| compound | symmetry | system | functional | remark | result |
|---|---|---|---|---|---|
| SrWO4 | I41/amd | - | ML-r2SCAN | - | electronic dielectric constant 2.90 |
| SiO2 covered by crystalline Nb3Hf | - | - | ML-r2SCAN | a learned potential made the glass; this method failed a lab check | metal gate effective work function 3.84 eV |
| orthorhombic Hg(SeO3)F | Immm | (001) surface plane, from the bulk band edges | ML-r2SCAN+U | - | ionisation energy 7.74 eV |
| Ti5Al3N | P63/mcm | (11-22) surface | ML-r2SCAN | - | adsorption energy E_ads of H at the r2SCAN level -1.21 eV |
| orthorhombic Ni3B(001)/TiO2(100) [P42/mnm] stack | - | - | ML-r2SCAN+rVV10 with HSE06 band edges | this method failed a lab check | n-type barrier height 0.55 eV |
| trigonal Ge9S17 | P31 | - | ML-r2SCAN | - | electronic contribution to the dielectric constant from r2SCAN 5.24 |
| BeCu on Si(001) | - | - | ML-r2SCAN with HSE06 band edges | this method failed a lab check | n-type barrier height 0.50 eV |
| orthorhombic CaLaGa3 | Cmcm | one lanthanum and one gallium atom with their lattice sites swapped, charge: 0 | ML-r2SCAN | - | ΔE for site exchange of a nearby atom pair 3.14 eV |
| interface between AuSb2 and O-terminated diamond(001) | - | - | ML-r2SCAN with HSE06 band edges | this method failed a lab check | n-type barrier height 2.78 eV |
| a-Si-Ti-O-N (cation ratio Si:Ti = 93:7, N/(N+O) = 0.06) | - | - | ML-r2SCAN | a learned potential made the glass | energy of formation per atom -2.79 eV atom⁻¹ |
| monoclinic Zr2TiO6 | P2/c | - | ML-r2SCAN | - | predicted bandgap energy 3.66 eV |
| rhombohedral KLuS2(10-14) with an orthorhombic ScAlN2(110) [wurtzite (10-10)] overlayer | - | - | ML-r2SCAN+rVV10 with HSE06 band edges | - | valence band offset of ScAlN2 with respect to KLuS2 -0.16 eV |